formula; method; remark; predicted Tauc gap [eV]
non-crystalline Si–Ta–O (17.7 at.% Si, 13.4 at.% Ta and 68.9 at.% O); ML-r²SCAN with HSE06's shift; "a learned potential made the glass; this method failed a lab check"; 5.2
non-crystalline GeSb (atomic ratio Ge:Sb = 11:89); ML-r²SCAN with HSE06's shift; "a learned potential made the glass; this method failed a lab check"; 0.4